Machine-learning estimates, not calculations

Calculations on Be at a site normally held by Zn next to Te at a site normally held by O in wurtzite ZnO with ML-estimated HSE06 (remark: shallow levels aren't counted) yield a transition level above valence band (+1/0) of 0.7 eV.